Machine-learning estimates, not calculations

## cubic RhSi(111) on tetragonal TaP(001)
estimated r2SCAN+rVV10 results
work of separation per unit area: 4.9 J/m^2

## R-3m Bi(0001) on P63/mmc K3Sb(0001)
estimated r2SCAN+rVV10 results
remark: this method failed a lab check: work of separation
work of separation per unit area: 0.4 J/m^2

## cubic LaRu2(111) on β-TeO3(01-12)
estimated r2SCAN+rVV10 results
remark: this method failed a lab check: work of separation
work of separation per unit area: 4.9 J/m^2

## I4/mmm Ba2PbO4(001) on F-43m GaN(100)
estimated r2SCAN+rVV10 results
work of separation per unit area: 2.5 J/m^2